Machine-learning estimates, not calculations

We ran ML-r2SCAN+rVV10 on I4/mmm HfH2(112) on P63/mmc Nb4AlC3(0001) and found that its work of separation W_sep is 2.91 J m⁻². We ran ML-r2SCAN+rVV10 on Cmcm ZrSi2(021) on R-3m RbNdS2(10-14) (remark: this method failed a lab check: work of separation) and found that its work of separation W_sep is 0.58 J m⁻².